Rough figures, taken from calculations and perturbed at random

## alpha-tin monoxide in P4/nmm, No. 129, Y–Ga complex (Y(Sn)–Ga(Sn))
approximate HSE results
binding energy (positive if they attract) (Ga_Sn(+1) + Y_Sn(+1) → Ga_Sn–Y_Sn(+2)): 0.42 eV

## AlAs (aluminum arsenide), vacancy–Be complex (V(Al)–Be(Al))
approximate HSE results
remark: Be_Al–v_Al can rearrange into a lower defect; v_Al can rearrange into a lower defect
binding energy (positive if they attract) (Fermi level at the conduction band's bottom): -1.06 eV

## Ge (germanium), B–vacancy pair (V(Ge)–B(Ge))
approximate HSE results
binding energy (positive if they attract) (between neutral defects): -0.2 eV

## diamond cubic Si in Fd-3m, Au on Si's site next to Bi on Si's site
approximate HSE results
binding energy (positive if they attract) (Au_Si(0) + Bi_Si(+1) → Au_Si–Bi_Si(+1)): 0.15 eV

## cubic Y2O3 in Ia-3, N on O's site next to interstitial H
approximate HSE results
binding energy (positive if they attract) (Fermi level at mid-gap): 1.65 eV

## β-silicon nitride, vacancy–Al complex (V(N)–Al(Si))
approximate HSE results
binding energy (positive if they attract) (Al_Si(-1) + v_N(+1) → Al_Si–v_N(0)): 1.08 eV

## AlN (aluminum nitride), Zn–Zn complex (Zn(Al)–Zn(Al))
approximate HSE results
binding energy (positive if they attract) (Zn_Al(0) + Zn_Al(+1) → Zn_Al–Zn_Al(+1)): 0.46 eV

## ZrSiO4 in I41/amd, Y on Zr's site next to interstitial H
approximate HSE results
binding energy (positive if they attract) (between neutral defects): 6.06 eV

## 3C-silicon carbide, O–C complex (O(C)–C(Si))
approximate HSE results
binding energy (positive if they attract) (Fermi level at mid-gap): 1.4 eV

## cubic scandium oxide in Ia-3, No. 206, vacancy–Si complex (V(O)–Si(Sc))
approximate HSE results
binding energy (positive if they attract) (between neutral defects): 0.58 eV

## sapphire (alumina), Y–Si complex (Y(Al)–Si(Al))
approximate HSE results
binding energy (positive if they attract) (Si_Al(+1) + Y_Al(0) → Si_Al–Y_Al(+1)): 0.05 eV

## monoclinic HfZrO4 (HZO) in Pc, No. 7, vacancy–F complex (V(O)–F(O)), ordered alloy
approximate HSE results
binding energy (positive if they attract) (F_O(+1) + v_O(+1) → F_O–v_O(+2)): 0.23 eV

## cassiterite (tin dioxide), N–N complex (N(O)–N(O))
approximate HSE results
binding energy (positive if they attract) (between neutral defects): -0.19 eV

## wurtzite ZnO in P63mc, Cl on O's site next to N on O's site
approximate HSE results
binding energy (positive if they attract) (Cl_O(+1) + N_O(0) → Cl_O–N_O(+1)): 0.19 eV

## zircon-type hafnium silicate, Y–N complex (Y(Hf)–N(O))
approximate HSE results
binding energy (positive if they attract) (N_O(+1) + Y_Hf(-1) → N_O–Y_Hf(0)): 0.66 eV

## monoclinic zirconia in P21/c, No. 14, Sc–N complex (Sc(Zr)–N(O))
approximate HSE results
binding energy (positive if they attract) (Fermi level at the conduction band's bottom): -0.46 eV

## beta-gallium oxide, H–Li complex (H(i)–Li(Ga))
approximate HSE results
binding energy (positive if they attract) (Li_Ga(-1) + H_i(+1) → Li_Ga–H_i(0)): 1.41 eV

## GaP (gallium phosphide), H–vacancy complex (H(i)–V(P))
approximate HSE results
remark: v_P–H_i can rearrange into a lower defect; v_P can rearrange into a lower defect
binding energy (positive if they attract) (v_P(-1) + H_i(+1) → v_P–H_i(0)): 1.69 eV

## zinc-blende GaAs in F-43m, Be on Ga's site next to Be on Ga's site
approximate HSE results
binding energy (positive if they attract) (between neutral defects): -0.35 eV

## cubic boron arsenide in F-43m, No. 216, C–As complex (C(As)–As(B))
approximate HSE results
remark: As_B–C_As(0) can rearrange into a lower defect; As_B–C_As can rearrange into a lower defect
binding energy (positive if they attract) (As_B(+1) + C_As(-1) → As_B–C_As(0)): 1.23 eV

## quartz (silica) in P3221, No. 154, H–C complex (H(i)–C(Si))
approximate HSE results
binding energy (positive if they attract) (Fermi level at mid-gap): 1.23 eV

## c-indium oxide, Mg–Mg complex (Mg(In)–Mg(In))
approximate HSE results
binding energy (positive if they attract) (Mg_In(-1) + Mg_In(-1) → Mg_In–Mg_In(-2)): -0.34 eV

## tetragonal strontium titanate in I4/mcm, No. 140, Nb–Mg complex (Nb(Ti)–Mg(Ti))
approximate HSE results
remark: sensitive to the host's soft mode; the perfect host can distort, which the reference lacks
binding energy (positive if they attract) (Fermi level at the conduction band's bottom): -0.2 eV

## cuprite cuprous oxide, H–Na complex (H(i)–Na(Cu))
approximate HSE results
binding energy (positive if they attract) (Na_Cu(0) + H_i(0) → Na_Cu–H_i(0)): 0.12 eV

## GaN (gallium nitride), Mn–C complex (Mn(Ga)–C(N))
approximate HSE results
remark: the host may rearrange around C_N(+3)
binding energy (positive if they attract) (Fermi level at the valence band's top): 0.75 eV

## monoclinic InGaZnO4 (IGZO) in P2/m, No. 10, H–N complex (H(i)–N(O)), ordered alloy
approximate HSE results
binding energy (positive if they attract) (between neutral defects): 2.95 eV

## zinc-blende SiGe in F-43m, P on Si's site next to a vacancy of Ge, an ordered alloy
approximate HSE results
remark: P_Si–v_Ge(0) can rearrange into a lower defect; P_Si(+1) can rearrange into a lower defect; v_Ge(-1) can rearrange into a lower defect
binding energy (positive if they attract) (P_Si(+1) + v_Ge(-1) → P_Si–v_Ge(0)): 1.58 eV

## CuAu-type InGaAs2, vacancy–Si complex (V(Ga)–Si(Ga)), ordered alloy
approximate HSE results
remark: Si_Ga–v_Ga can rearrange into a lower defect; v_Ga can rearrange into a lower defect
binding energy (positive if they attract) (between neutral defects): 1.25 eV

## tetragonal germanium dioxide, vacancy–N complex (V(O)–N(O))
approximate HSE results
binding energy (positive if they attract) (N_O(0) + v_O(+2) → N_O–v_O(+2)): 0.65 eV

## MgO (magnesium oxide), vacancy–N complex (V(O)–N(O))
approximate HSE results
binding energy (positive if they attract) (Fermi level at the conduction band's bottom): 0.17 eV

## monoclinic hafnium oxide, Ta–Ca complex (Ta(Hf)–Ca(Hf))
approximate HSE results
binding energy (positive if they attract) (Ca_Hf(-2) + Ta_Hf(+1) → Ca_Hf–Ta_Hf(-1)): 0.67 eV

## anatase (titanium dioxide), vacancy–Al complex (V(O)–Al(Ti))
approximate HSE results
binding energy (positive if they attract) (Al_Ti(-1) + v_O(+2) → Al_Ti–v_O(+1)): 0.71 eV